1. amorphous Ga23Ta16Se61: ML-r2SCAN+rVV10 (remark: a learned potential made the glass) modulus of elasticity 38 GPa
2. amorphous As27Sb12Se61: ML-r2SCAN+rVV10 (remark: a learned potential made the glass) modulus of elasticity 16 GPa
3. amorphous W45Zn30Sn25 oxide: ML-r2SCAN+rVV10 (remark: a learned potential made the glass) modulus of elasticity 63 GPa
4. a-Te$_{0.67}$Ge$_{0.26}$P$_{0.07}$: ML-r2SCAN+rVV10 (remark: a learned potential made the glass) modulus of elasticity 21 GPa
5. a-Sb$_{0.42}$As$_{0.28}$S$_{0.16}$Te$_{0.14}$: ML-r2SCAN+rVV10 (remark: a learned potential made the glass) modulus of elasticity 27 GPa
6. a-Al$_{0.67}$La$_{0.22}$Mg$_{0.11}$O$_{1.45}$: ML-r2SCAN+rVV10 (remark: a learned potential made the glass) modulus of elasticity 114 GPa
7. W$_{0.53}$B$_{0.33}$Nb$_{0.14}$ metallic glass: ML-DFT (r2SCAN) (remark: a learned potential made the glass; the modulus is about 15% above a fully relaxed glass's) modulus of elasticity 280 GPa
8. a-InGaSnO$_x$ (In:Ga:Sn = 43:30:27): ML-r2SCAN+rVV10 (remark: a learned potential made the glass) modulus of elasticity 117 GPa
9. a-Ta$_{0.7}$Hf$_{0.16}$Ba$_{0.14}$O$_{2.21}$: ML-r2SCAN+rVV10 (remark: a learned potential made the glass) modulus of elasticity 87 GPa
10. a-Ta$_{0.54}$Zn$_{0.46}$O$_{1.81}$: ML-r2SCAN+rVV10 (remark: a learned potential made the glass) modulus of elasticity 93 GPa
11. a-BCH (atomic ratio B:C:H = 5:85:10, density 2.377 g/cm³): ML-r2SCAN+rVV10 (remark: a learned potential made the glass) modulus of elasticity 316 GPa
12. a-Se$_{0.48}$Sb$_{0.32}$As$_{0.12}$Ge$_{0.08}$: ML-r2SCAN+rVV10 (remark: a learned potential made the glass) modulus of elasticity 21 GPa
13. amorphous Sn61W23Mg16 oxide: ML-r2SCAN+rVV10 (remark: a learned potential made the glass) modulus of elasticity 101 GPa
14. a-Si-C (28 at.% C, balance Si, density 2.414 g/cm³): ML-r2SCAN+rVV10 (remark: a learned potential made the glass) modulus of elasticity 151 GPa
15. a-S$_{0.42}$As$_{0.3}$Si$_{0.28}$: ML-r2SCAN+rVV10 (remark: a learned potential made the glass) modulus of elasticity 19 GPa
16. amorphous Zr94H6 at 2.639 g/cm³: ML-r2SCAN+rVV10 (remark: a learned potential made the glass) modulus of elasticity 86 GPa
17. amorphous Sr53Zn47 oxide: ML-r2SCAN+rVV10 (remark: a learned potential made the glass) modulus of elasticity 61 GPa
18. a-Te$_{0.43}$Ge$_{0.4}$Sb$_{0.17}$: ML-r2SCAN+rVV10 (remark: a learned potential made the glass) modulus of elasticity 30 GPa
19. amorphous aluminum germanium silicon oxynitride (Al$_{0.56}$Ge$_{0.4}$Si$_{0.04}$O$_{1.188}$N$_{0.355}$): ML-r2SCAN+rVV10 (remark: a learned potential made the glass) modulus of elasticity 136 GPa
20. a-Si$_{0.77}$Ta$_{0.23}$O$_x$: ML-r2SCAN+rVV10 (remark: a learned potential made the glass) modulus of elasticity 67 GPa
21. amorphous Ni63P23N14: ML-DFT (r2SCAN) (remark: a learned potential made the glass; the modulus is about 15% above a fully relaxed glass's) modulus of elasticity 124 GPa
22. a-Zn$_{0.9}$Al$_{0.1}$O$_x$: ML-r2SCAN+rVV10 (remark: a learned potential made the glass) modulus of elasticity 90 GPa
23. a-Sb$_{0.55}$Se$_{0.32}$Sn$_{0.13}$: ML-r2SCAN+rVV10 (remark: a learned potential made the glass) modulus of elasticity 29 GPa
24. amorphous Hf68C21Al11 oxynitride with 19% N: ML-r2SCAN+rVV10 (remark: a learned potential made the glass) modulus of elasticity 143 GPa